# Predictions of a model fitted to DFT (not first-principles results)

When Co5Pt2Sn (I4/mcm, tetragonal) is calculated with ML-DFT (r2SCAN), the plasma frequency is 4.37 eV.
When Y2HoHf2B8Ru2Pt (Pmn21) is calculated with ML-DFT (r2SCAN), the plasma frequency is 2.22 eV.